Calculated results with some random noise added

alpha-quartz SiO2 in P3221, Hf on Si's site next to interstitial F / approximate HSE06 (remark: the host may rearrange around Hf_Si–F_i(0); Hf_Si–F_i can rearrange into a lower defect; F_i can rearrange into a lower defect) / neutral-state association energy 0.98 eV
corundum (Al2O3), Ge on the Al site beside Ca replacing an Al atom / approximate HSE06 (remark: some electrons of Ca_Al–Ge_Al(-3) may be the host's own) / ε(-2/-3) − E_V 8.16 eV
beta-Ga2O3, nearest-neighbor pair of an extra, interstitial Li atom and Ca substituting for Ga / approximate HSE06 / E_B (neutral) 4.08 eV
bixbyite In2O3, Ga_In-V_In pair / approximate HSE06 (remark: the host may rearrange around Ga_In–v_In(+1)) / transition level above valence band (+1/0) 0.94 eV
monoclinic HfO2 in P21/c, substitutional In on the Hf sublattice next to an O vacancy / approximate HSE06 / binding energy with the Fermi level at the conduction band's bottom 1.32 eV
4H-SiC, P_Si-V_Si pair / approximate HSE06 (remark: P_Si–v_Si can rearrange into a lower defect) / ε(-2/-3) above the valence band maximum 3.2 eV
germanium, substitutional boron on the germanium sublattice next to an extra, interstitial oxygen atom / approximate HSE06 / charge-neutral pair binding energy 0.28 eV
zinc-blende GaAs, Se on As's site next to a vacancy of Ga / approximate HSE06 (remark: v_Ga can rearrange into a lower defect) / binding energy (positive if they attract) (Se_As(+1) + v_Ga(-1) → Se_As–v_Ga(0)) 1.25 eV
monoclinic ZrO2 in P21/c, C_O substitution next to a Ti atom occupying a Zr site / approximate HSE06 / binding energy (positive if they attract) (C_O(+2) + Ti_Zr(0) → C_O–Ti_Zr(+2)) 1.69 eV
Y2O3, B in interstitial configuration with charge +3, bixbyite / approximate r2SCAN / hopping barrier for long-range diffusion (in all three dimensions) 1.83 eV
zinc-blende ZnSe in F-43m, H atom at an interstitial site beside Al at a Zn site / approximate HSE06 / binding energy in the neutral charge state 2.63 eV
diamond, first-neighbour pair formed by one Mg atom in place of a host C atom and a vacant C site / approximate HSE06 (remark: Mg_C–v_C(-4) may not be converged) / association energy for Mg_C(-2) + v_C(-2) → Mg_C–v_C(-4) 5.8 eV